Estimated by a model fitted to DFT

SiC(110) (F-43m) deposited on orthorhombic NdGaO3(100) by ML-predicted r2SCAN+rVV10 -> work of separation per unit area 3.3 J/m^2
WC-type ZrTe(11-20) deposited on orthorhombic SrCaSi(001) by ML-predicted r2SCAN+rVV10 (remark: this method failed a lab check: work of separation) -> work of separation per unit area 1 J/m^2
cubic Li2Se(111) deposited on orthorhombic Sn2S3(101) by ML-predicted r2SCAN+rVV10 -> work of separation per unit area 0.2 J/m^2
W(110) on KTaO3(110) by ML-predicted r2SCAN+rVV10 (remark: this method failed a lab check: a work of adhesion's change between two substrates) -> interface separation energy 1.6 J/m^2
Cmcm SrSn(010) on P42/mnm IrO2(100) by ML-predicted r2SCAN+rVV10 -> work of separation per unit area 2.4 J/m^2
Immm LiC(011) on Pca21 HfO2(100) by ML-predicted r2SCAN+rVV10 -> work of separation per unit area 1.3 J/m^2
Fdd2 PtF4(010) on Pm-3m SrMnO3(111) by ML-predicted r2SCAN+rVV10 -> work of separation per unit area 2.3 J/m^2
P63/mmc Ru(0001) on R-3c GaBO3(10-11) by ML-predicted r2SCAN+rVV10 (remark: this method failed a lab check: work of separation) -> work of separation per unit area 1.1 J/m^2
P63/mmc MnAs(10-10) on Pm-3m VRh3(100) by ML-predicted r2SCAN+rVV10 -> work of separation per unit area 3.3 J/m^2
orthorhombic ZrPtGe(001) deposited on monoclinic Y2Si2O7(110) by ML-predicted r2SCAN+rVV10 (remark: this method failed a lab check: work of separation) -> work of separation per unit area 1.2 J/m^2
hexagonal AlB2(10-11) deposited on cubic Mg2Ge(110) by ML-predicted r2SCAN+rVV10 (remark: this method failed a lab check: work of separation) -> work of separation per unit area 1.4 J/m^2
β-PbF2(110) deposited on cubic Y3Al5O12(110) by ML-predicted r2SCAN+rVV10 -> work of separation per unit area 1.8 J/m^2
RuAl(110) on baddeleyite-structured ZrO2(−111) by ML-predicted r2SCAN+rVV10 (remark: this method failed a lab check: a work of adhesion's change between two substrates) -> interface separation energy 1.5 J/m^2
orthorhombic PdSe2(001) deposited on hexagonal InN(11-20) by ML-predicted r2SCAN+rVV10 -> work of separation per unit area 0.7 J/m^2
Cu3Au(111) on La-terminated La2SiO5(010) by ML-predicted r2SCAN+rVV10 (remark: this method failed a lab check: a work of adhesion's change between two substrates) -> interface separation energy 0.9 J/m^2
bcc Nb(100) deposited on rhombohedral Ba2PCl(10-14) by ML-predicted r2SCAN+rVV10 (remark: this method failed a lab check: work of separation) -> work of separation per unit area 1.5 J/m^2
rhombohedral GeTe(11-20) deposited on rhombohedral CaCN2(01-12) by ML-predicted r2SCAN+rVV10 -> work of separation per unit area 0.4 J/m^2
hexagonal Zr(10-10) deposited on cubic SrMg(100) by ML-predicted r2SCAN+rVV10 -> work of separation per unit area 2 J/m^2
P63/mmc PdTe(0001) on P6222 TaGe2(10-11) by ML-predicted r2SCAN+rVV10 -> work of separation per unit area 2.4 J/m^2
cubic ThN(111) deposited on monoclinic TaTe2(20-1) by ML-predicted r2SCAN+rVV10 -> work of separation per unit area 2.3 J/m^2
zircon-type YVO4(110) deposited on rhombohedral LaAlO3(11-20) by ML-predicted r2SCAN+rVV10 -> work of separation per unit area 1.8 J/m^2
hexagonal LaZn5(0001) deposited on hexagonal WS2(0001) by ML-predicted r2SCAN+rVV10 (remark: this method failed a lab check: work of separation) -> work of separation per unit area 0.8 J/m^2
hexagonal Ru7B3(10-10) deposited on rhombohedral IrF3(10-14) by ML-predicted r2SCAN+rVV10 (remark: this method failed a lab check: work of separation) -> work of separation per unit area 3.3 J/m^2
F-43m CdTe(100) on I4/mmm Ba2SnO4(001) by ML-predicted r2SCAN+rVV10 -> work of separation per unit area 0.5 J/m^2
hexagonal WC(10-10) deposited on δ-Ni2Si(001) by ML-predicted r2SCAN+rVV10 -> work of separation per unit area 4 J/m^2
Fm-3m Mg2Ge(110) on I-42d CuInTe2(110) by ML-predicted r2SCAN+rVV10 -> work of separation per unit area 1.4 J/m^2
orthorhombic Ni2Ge(001) deposited on tetragonal KAlF4(102) by ML-predicted r2SCAN+rVV10 (remark: this method failed a lab check: work of separation) -> work of separation per unit area 0.4 J/m^2
A15 Nb3Au(100) deposited on cubic HfRu(110) by ML-predicted r2SCAN+rVV10 -> work of separation per unit area 4.2 J/m^2
hexagonal LiO(10-12) deposited on orthorhombic Ag2BaSnS4(001) by ML-predicted r2SCAN+rVV10 -> work of separation per unit area 0.5 J/m^2
ZrSi2-type HfGe2(010) deposited on tetragonal ZrO2(001) by ML-predicted r2SCAN+rVV10 (remark: this method failed a lab check: work of separation) -> work of separation per unit area 2.1 J/m^2
monoclinic TaSb2(001) deposited on orthorhombic Zr3AlN(010) by ML-predicted r2SCAN+rVV10 -> work of separation per unit area 3.3 J/m^2
bcc K(111) deposited on B2 HoRh(111) by ML-predicted r2SCAN+rVV10 -> work of separation per unit area 1.1 J/m^2